Predictions of a model fitted to DFT for known or invented materials (not first-principles results)

ML-r2SCAN+D3 run on Se-Sb glass (7 at.% Sb, balance Se) (remark: a learned potential made the glass) finished: energy of formation (E_form) = 0.07 eV/atom
ML-r2SCAN meta-GGA run on amorphous Sb67Y26Mg7 oxynitride with 15% N (remark: a learned potential made the glass) finished: energy of formation (E_form) = -2.02 eV/atom
ML-r2SCAN meta-GGA run on amorphous Al71Si20Sc9 oxide (remark: a learned potential made the glass) finished: energy of formation (E_form) = -3.14 eV/atom
ML-r2SCAN+D3 run on Te-Se-Si glass (16 at.% Se and 12 at.% Si, balance Te) (remark: a learned potential made the glass) finished: energy of formation (E_form) = 0.01 eV/atom
ML-r2SCAN+D3 run on Ge-As-Se-Te glass (27 at.% As, 19 at.% Se and 9 at.% Te, balance Ge) (remark: a learned potential made the glass) finished: energy of formation (E_form) = 0.02 eV/atom
ML-r2SCAN meta-GGA run on aluminum yttrium silicon scandium oxide glass (Al0.74Y0.13Si0.08Sc0.05O1.54) (remark: a learned potential made the glass) finished: energy of formation (E_form) = -3.23 eV/atom
ML-r2SCAN+D3 run on Te-Si-Ge-As glass (24 at.% Si, 24 at.% Ge and 2 at.% As, balance Te) (remark: a learned potential made the glass) finished: energy of formation (E_form) = 0.07 eV/atom
ML-r2SCAN+D3 run on Se-Te-Si glass (30 at.% Te and 14 at.% Si, balance Se) (remark: a learned potential made the glass) finished: energy of formation (E_form) = -0.14 eV/atom
ML-r2SCAN meta-GGA run on silicon titanium oxide glass (Ti/(Si+Ti) = 0.13) (remark: a learned potential made the glass) finished: energy of formation (E_form) = -2.94 eV/atom
ML-r2SCAN meta-GGA run on amorphous Al68La19Mg8Sb5 oxide (remark: a learned potential made the glass) finished: energy of formation (E_form) = -3.17 eV/atom
ML-r2SCAN+D3 run on Ge-S-Te-Ga glass (34 at.% S, 21 at.% Te and 9 at.% Ga, balance Ge) (remark: a learned potential made the glass) finished: energy of formation (E_form) = -0.20 eV/atom
ML-r2SCAN meta-GGA run on aluminum scandium lanthanum germanium oxide glass (Al0.65Sc0.21La0.09Ge0.05O1.525) (remark: a learned potential made the glass) finished: energy of formation (E_form) = -3.25 eV/atom